La₃FeAlSe₇ in P6₃, no. 173
functional: ML-r2SCAN and HSE06
maximum longitudinal piezoelectric voltage coefficient: 190 mV m/N

ordered Mg₀.₅Cd₀.₅S in Pm, no. 6
functional: ML-r2SCAN+rVV10 and r2SCAN
maximum longitudinal piezoelectric voltage coefficient: 116 mV m/N